Machine-learning estimates, not calculations

tetragonal ZnSnP2(100)/tetragonal BaMoO4(001) junction | surrogate r2SCAN+rVV10 | work of separation: 0.4 J/m²
bcc Mo(110)/rhombohedral LaAlO3(11-20) junction | surrogate r2SCAN+rVV10 (remark: this method failed a lab check: work of separation) | work of separation: 1.8 J/m²
cubic NbO(100)/fcc Th(111) junction | surrogate r2SCAN+rVV10 | work of separation: 3 J/m²
Fm-3m Au(111) on Fd-3m ZnFe2O4(110) | surrogate r2SCAN+rVV10 (remark: this method failed a lab check: work of separation) | work of separation: 1.1 J/m²
monoclinic TaTe2(20-1)/hexagonal LiPd(0001) junction | surrogate r2SCAN+rVV10 | work of separation: 1.6 J/m²
Pm-3m RuAl(110) on Fm-3m CsF(100) | surrogate r2SCAN+rVV10 (remark: this method failed a lab check: work of separation) | work of separation: 0.5 J/m²
cubic LaSe(100)/orthorhombic CaNb2O4(100) junction | surrogate r2SCAN+rVV10 (remark: this method failed a lab check: work of separation) | work of separation: 0.9 J/m²
P4/mmm FePt(001) on Fm-3m Co2FeAl(100) | surrogate r2SCAN+rVV10 | work of separation: 5.9 J/m²
Fddd TiGe2(111) on P4/mbm Nb3B2(100) | surrogate r2SCAN+rVV10 | work of separation: 3.8 J/m²
cubic CdTe(110)/orthorhombic Au2O3(110) junction | surrogate r2SCAN+rVV10 | work of separation: 1.9 J/m²
P6/mmm YCu5(10-10) on Pm-3m MgPd(100) | surrogate r2SCAN+rVV10 | work of separation: 3.5 J/m²
rhombohedral B13C2(01-12)/palmierite-type Ba3V2O8(0001) junction | surrogate r2SCAN+rVV10 (remark: this method failed a lab check: work of separation) | work of separation: 1.2 J/m²
hcp Os(0001)/hexagonal CrSb(0001) junction | surrogate r2SCAN+rVV10 | work of separation: 3.3 J/m²
Im-3m Fe(110) on I4/mcm Ta2B(001) | surrogate r2SCAN+rVV10 | work of separation: 5.1 J/m²
hexagonal PtSb(10-10)/hexagonal Ti2InN(0001) junction | surrogate r2SCAN+rVV10 | work of separation: 3.5 J/m²
Pmmn CuTe(001) on Fm-3m TaC(100) | surrogate r2SCAN+rVV10 | work of separation: 0.9 J/m²
F-43m GaAs(111)B on Fm-3m CeO2(111) | surrogate r2SCAN+rVV10 | work of separation: 1 J/m²